Surrogate-model predictions

Q: What does ML-predicted HSE06 give for the K_Ga-Se_N pair in wurtzite GaN?
A: The energy lowering upon pairing, K_Ga(0) + Se_N(+1) → K_Ga–Se_N(+1) is 0.71 eV.

Task: estimate the ML-estimated HSE06 result for barium on the hafnium site next to strontium replacing a hafnium atom in monoclinic HfO2 in P21/c.
Answer: charge-neutral pair binding energy 1.71 eV